formula, space group, case, method, remark, result
TiBa electrode on a-HfO2, -, -, ML-r²SCAN, a learned potential made the glass, work of separation with slabs frozen at the interface geometry 2.58 J/m2
BaGeO3 (001) deposited on MgMoN2 (0001), -, -, ML-r²SCAN+rVV10 with HSE06 band edges, -, hole barrier from BaGeO3 into MgMoN2 -5.33 eV
Cu-Ni-Al compound Cu2NiAl, F-43m, -, ML-r²SCAN, -, predicted bandgap energy 0.00 eV
Nb-Cr-Fe compound NbCr4Fe3, P-62m, (11-20) slab, ML-RPBE, -, *N2 adsorption energy ΔE from RPBE -1.80 eV